Estimates, from a fitted model

Columns: ML-estimated heat of formation [eV atom⁻¹]; ML-estimated volume per atom [Å³]
MgO3Pt = -1.64, 10.4
BaGd6O24Sn7 = -2.86, 13.2
TiSe3 = -1.01, 21
Gd2Nb3S15Y3 = -1.73, 21
Al3F14Rb5 = -3.58, 16.4
CSn = 0.49, 15.8
Cl5CsZn2 = -1.71, 29
Ag3As = 0.03, 17.7